formula & space group & system & theory & result \\
\hline
AuBaF$_{4}$ & No. 140 & - & ML-DFT (r2SCAN) & hole mass 30.9 m_e \\
Ru & No. 194 & single titanium impurity atom & ML-DFT (r2SCAN) & heat of solution from its element -1.09 eV \\
U$_{2}$PaCs$_{3}$O$_{9}$(0001) surface & No. 164 & from the bulk band edges & ML-DFT (r2SCAN) & ionization potential 2.81 eV \\
Y$_{6}$Ge$_{2}$Bi$_{3}$Se$_{6}$S$_{2}$ & No. 71 & - & ML-DFT (r2SCAN) & plasma frequency 3.59 eV \\